# Neural-network predictions

ML-r2SCAN run on Mg₂Cu₂Si (Fdd2) finished: resistivity at 300 K = 20.1 μΩ cm
ML-r2SCAN with HSE06 band edges run on GaTaO4 (P2/c), Ti on Ta's site, in the growth that favours it most (remark: further charges may be stable) finished: formation energy with Fermi level in mid gap = 0.32 eV
ML-r2SCAN run on LaAu₂Sn (Fm3̄m) finished: formation energy = -0.71 eV/atom
ML-r2SCANh run on BaTiWO6 (Pmc21) (remark: without LO-TO splitting) finished: highest zone-center phonon = 935 cm-1
ML-r2SCAN run on Re₂OCl₈ (C2/m) finished: mean lattice thermal conductivity with one isotope of each element at 300 K by the Boltzmann equation in r2SCAN = 1.19 W/(m K)
an ML model of the study of a defect (r2SCAN+rVV10, against HSE06's band edges) run on tungsten disulphide (P6₃/mmc), F atom occupying a S lattice site (FS) (remark: further charges may be stable) finished: defect's formation energy in mid-gap, under the growth that favours it = 1.84 eV
ML-HSE06+D3 run on BeS (I4/mmm) finished: estimated band gap = 3.53 eV
ML-r2SCAN+rVV10 run on CsTbZnS₃ (P6₃mc) finished: bulk modulus = 41.3 GPa
ML-r2SCAN run on In2GeTe4 (Imma) (remark: without LO-TO splitting) finished: highest zone-center phonon = 166 cm-1
ML-r2SCAN run on amorphous SiO2/HfO2 with an oxide layer of 75% Dy and 25% Cs (remark: a learned potential made the glass; this method failed a lab check; the HfO2 is largely crystalline) finished: threshold shift = -0.739 V
ML-r2SCAN+rVV10 with HSE06 band edges run on ordered ZnTe₀.₂₅Se₀.₇₅ (R3m), N atom occupying a Se lattice site (NSe) (remark: further charges may be stable) finished: transition level above valence band (0/-1) = 0.06 eV
ML-r2SCAN run on crystalline CoWN2 on amorphous Al2O3 (remark: a learned potential made the glass; this method failed a lab check) finished: effective work function = 4.33 eV
ML-r2SCAN run on Nb2Cr3Zn4 (I4/mmm), (107) surface finished: surface energy = 1.94 J/m2
ML-r2SCAN run on ordered Ba₀.₅Ca₀.₅VO₃ (P4/mmm), neutral missing Ca atom (Va_Ca), Ca-rich finished: formation energy = 5.51 eV
ML-HSE06 run on Ca₂AuSb (Fm3̄m), W atom occupying a Sb lattice site (WSb) (remark: further charges may be stable) finished: transition level above valence band (0/-1) = 0.09 eV
ML-PBEsol + spin-orbit coupling run on TiTh₃ (C2/m) finished: resistivity at 300 K = 58 μΩ cm
an ML model of a learned potential run on amorphous Si15Sb5Se80 finished: density = 3.80 g/cm³
ML-r2SCAN+D3 run on a-Ge₅₆As₁₉Se₂₅ (at.%) (remark: a learned potential made the glass) finished: estimated gap without tail states = 1.26 eV
ML-r2SCAN+rVV10 run on La₆Ir₂AuTe₃ (C2/m) finished: formation energy = -1.32 eV/atom
ML-r2SCAN+rVV10 run on hexagonal Cd(0001) on a monoclinic TaAs₂(101̄) substrate (remark: this method failed a lab check) finished: work of separation = 0.99 J/m²
ML-r2SCAN+rVV10 with HSE06 band edges run on orthorhombic Ag₂BaSnSe₄(010) covered by B2 HoMg(100) (remark: this method failed a lab check; 4f levels left out) finished: electron barrier = 0.45 eV
ML-r2SCAN run on amorphous SiO₂/HfO₂ gate stack with 75% Th–25% Li oxide dipole layer (remark: a learned potential made the glass; this method failed a lab check; the HfO2 is largely crystalline) finished: threshold shift = -0.586 V
ML-r2SCAN+rVV10 run on a-MgO–In₂O₃–Ga₂O₃–SnO₂ (59.9 mol% MgO, 19.7 mol% In₂O₃, 16.3 mol% Ga₂O₃, 4.1 mol% SnO₂) (remark: a learned potential made the glass) finished: density = 5.07 g/cm³
ML-r2SCAN+rVV10 run on SiC(110) [F4̄3m] on a tetragonal CuAlSe₂(110) substrate, lattice match 2 (remark: this method failed a lab check) finished: work of separation = 1.57 J/m²